{"compound": "CoAl(110) coating on α-cristobalite-structured SiO₂(101)", "method": "ML-r2SCAN+rVV10", "remark": "this method failed a lab check", "work of separation [J/m²]": 0.22}
{"compound": "BaMgSn", "space_group": "Pnma", "system": "Ba vacancy", "method": "ML-hybrid DFT (HSE06)", "remark": "further charges may be stable", "transition level above valence band (0/-1) [eV]": 0.00}